Ba2YAlO5 (P2_1/m)
functional: ML-r²SCAN
effective mass (holes): 2.82 m_e

Na10Ti2W3Cl30 (Pnn2)
functional: ML-r2SCAN+U+rVV10
effective mass (holes): 9.6 m_e

Ba4Sb2Te (Cc)
functional: ML-r2SCAN+rVV10
effective mass (holes): 0.78 m_e

Y2Si2O5Se2 (I4/mmm)
functional: ML-r²SCAN
effective mass (holes): 0.98 m_e

RbSbF6 (R-3)
functional: ML-r2SCAN+rVV10
effective mass (holes): 22.6 m_e

Ba2InTaO6 (barium indium tantalate) (Fm-3m)
functional: ML-r2SCAN+rVV10
effective mass (holes): 2.00 m_e

Ba7Hf(BO3)6 (R-3)
functional: ML-r²SCAN
effective mass (holes): 11.1 m_e

Li2Sc2SnS6 (C2/m)
functional: ML-r²SCAN
effective mass (holes): 0.81 m_e